Estimated by a model fitted to DFT

Formula  Method  Remark  Work of separation [J/m²]
trigonal GeO2(10-10)/orthorhombic SrCO3(001)  estimated r²SCAN+rVV10  -  1.37
Cu3Au(111) on LaGaO3(100) (orthorhombic perovskite structure)  estimated r²SCAN+rVV10  this method failed a lab check: a work of adhesion's change between two substrates  1.13
B2 YAg(100)/Cu3Au-type PaIr3(100)  estimated r²SCAN+rVV10  -  4.67
chalcopyrite CaGeN2(100)/cubic YN(100)  estimated r²SCAN+rVV10  -  1.4
P212121 BaSiO3(001) on I-4 InPS4(100)  estimated r²SCAN+rVV10  -  0.3
tetragonal Ti2N(110)/L10 NbIr(110)  estimated r²SCAN+rVV10  -  4.66
hexagonal SrIn2P2(10-10)/tetragonal InGaP2(100) [zincblende (110)]  estimated r²SCAN+rVV10  -  0.83
antifluorite Na2Te(110)/tetragonal AlInAs2(100) [zincblende (110)]  estimated r²SCAN+rVV10  -  0.54
W(110) in contact with C-terminated Ti3AlC(001)  estimated r²SCAN+rVV10  this method has passed no lab check, and failed one on pairs that react  4.71
R-3 CaSnO3(10-14) on Pnma NdScO3(100)  estimated r²SCAN+rVV10  -  2.25
tetragonal TiAl3(001)/orthorhombic Bi2SiO5(100)  estimated r²SCAN+rVV10  this method failed a lab check: work of separation  3.49
CuZn(110) on MoC(10−11) (tungsten carbide structure)  estimated r²SCAN+rVV10  this method has passed no lab check, and failed one on pairs that react  2.88
orthorhombic BaPd(010)/tetragonal MnGa(001)  estimated r²SCAN+rVV10  -  1.55
cubic CoGa(110)/cubic TiIr3(110)  estimated r²SCAN+rVV10  -  4.72
Ga(010) in contact with α-cristobalite-structured SiO2(001)  estimated r²SCAN+rVV10  this method failed a lab check: a work of adhesion's change between two substrates  1.6
Fd-3m Ti2C(111) on P-3m1 La2O2S(0001)  estimated r²SCAN+rVV10  this method failed a lab check: work of separation  2.2
P63/mmc AlTi4N3(0001) on Imm2 Cu2GeTe3(010)  estimated r²SCAN+rVV10  -  2.68
R32 Ni3Se2(11-20) on Fd-3m MgAl2O4(110)  estimated r²SCAN+rVV10  this method failed a lab check: work of separation  1.38
cubic LaSe(100)/cubic MgSe(100)  estimated r²SCAN+rVV10  this method failed a lab check: work of separation  0.7
MoSi2-type TaNi2(112)/TaN(11-20) (P-62m)  estimated r²SCAN+rVV10  -  3.37
cubic CoSi(111)/trigonal TiSe2(0001)  estimated r²SCAN+rVV10  -  1.94
hexagonal Ru(0001)/hexagonal FeSn(0001)  estimated r²SCAN+rVV10  -  4.89
Fm-3m LaTe(100) on I4/mmm ZrH2(112)  estimated r²SCAN+rVV10  -  1.21